ML estimates for known or invented materials (not simulated directly)

Q: What does ML-r²SCAN give for RhAl2 (C222)?
A: The shear modulus is 78 GPa.

Task: estimate the ML-r²SCAN result for LaScSbPSe8 (I41/acd).
Answer: formation energy per atom -1.0 eV per atom

Task: estimate the ML-r²SCAN result for a (1 1 2) slab of Ca2AlO3Cl (P4/nmm).
Answer: valence band maximum below the vacuum level 5.1 eV

Q: What does ML-r²SCAN give for a neutral N vacancy in NdYN2 (Pna21) (N-rich)?
A: The ΔE_f is 3.6 eV.

Q: What does an ML model of the study of adsorption in HSE06 (starting from r²SCAN's structures) give for the (001) surface of SrIn2Sn (P21/m)?
A: The adsorption energy E_ads of HCOO calculated with the HSE06 hybrid functional is -2.2 eV.

Task: estimate the ML-r²SCAN+rVV10 with HSE06 band edges result for the Zr_Sc defect in Sc2CF2 (P-3m1) (in the growth environment that most promotes this defect) (remark: further charges may be stable).
Answer: formation energy (E_F = E_g/2) 0.0 eV

Q: What does ML-r²SCAN+rVV10 with HSE06 band edges give for interstitial H in MoSeS (P63mc) (remark: further charges may be stable)?
A: The (0/-) CTL above the VBM is 1.2 eV.

Task: estimate the ML-r²SCAN+rVV10 with HSE06 band edges result for the rhombohedral BaTiF6(11-20)/tetragonal Cu2ZnSiTe4(001) interface.
Answer: E_v(BaTiF6) - E_v(Cu2ZnSiTe4) -5.9 eV

Q: What does ML-r²SCAN+D3 give for a-Ge–Sb–Se (14 at.% Ge, 10 at.% Sb and 76 at.% Se) (remark: a learned potential made the glass)?
A: The E_form is -0.1 eV per atom.

Q: What does ML-r²SCAN+rVV10 give for O7H7N3 (Pca21)?
A: The hole mass is 16 m₀.

Q: What does ML-GGA-PBEsol give for Nb3Hf2Se6 (P63/mcm)?
A: The incompressibility is 115 GPa.

Q: What does an ML model of a dielectric-dependent hybrid+SOC give for β-Al1.5Ga0.5O3/β-Al1.25In0.5Ga0.25O3 on β-Al1.25In0.5Ga0.25O3(010) (remark: this method failed a lab check)?
A: The E_c(β-Al1.25In0.5Ga0.25O3) - E_c(β-Al1.5Ga0.5O3) is -1.0 eV.